Estimates, from a fitted model

# ML-estimated band gap [eV]; ML-estimated formation enthalpy [eV/atom]; ML-estimated volume per atom [Å³]; ML-estimated Debye temperature [K]; ML-estimated incompressibility [GPa]
CoAgHgGeS4, 1.7 -0.38 21.3 230 58
Cs10Li3Er3Zr2Cl30, 5.7 -2.41 29.5 190 19.2
ErInO3, 3.7 -2.95 13.82 410 168
Ba0.513Eu0.499Y0.606Ti0.404O2.93 (Pm-3m), 3.0 -3.59 13.92 430 137
Mo0.2Cu0.8S3, 1.4 -0.26 21.4 260 26.4
NaTa2PS10, 2.0 -0.77 23.4 200 21.1
In13.14Bi12.86S38, 1.4 -0.52 23.7 210 43.6
SnFeTe, 0.34 -0.15 21.6 240 60
Nd0.4Pr1.6O3, 4.2 -3.73 16.00 360 135
CsBaAsO4, 5.3 -2.40 18.85 260 44.6
Sn0.05Si0.95Se2, 1.9 -0.57 28.3 160 15.6
KNdZnO3, 4.1 -2.58 15.34 370 93
Rb2V0.98Ho0.02CuS4, 1.8 -1.11 26.7 210 23.0
Sr2BeNiO4 (Fm-3m), 2.9 -2.59 12.68 440 112
Y0.2Zr0.8O2 (P42/nmc), 5.3 -3.80 11.73 510 175
CsH3S2O6, 6.6 -1.34 14.54 220 13.9
SiNiS, 0.71 -0.54 14.12 520 129
Cs6CdTe3.85O0.15, 2.4 -1.14 47.4 100 13.1
H3C3.75Ge0.25N3O, 3.8 0.01 11.35 250 9.7
Sm2NiO4, 3.4 -3.02 12.60 390 147
Si0.95Sn0.05, 1.0 -0.02 20.8 560 90
ordered Rb0.5Li3.5As2Se7, 1.6 -0.69 24.7 190 18.8
Ba9Ti3Sn2Se19 (C2/c), 1.2 -1.72 30.0 190 34.2
Lu3Sb5O12, 3.3 -2.40 15.81 290 65